Estimated by a model fitted to DFT

Q: What does ML-estimated r2SCAN+rVV10 give for R-3m Bi(0001) on C2/m Ga4GeO8(20-1) (remark: this method failed a lab check: work of separation)?
A: The work of separation is 0.43 J/m².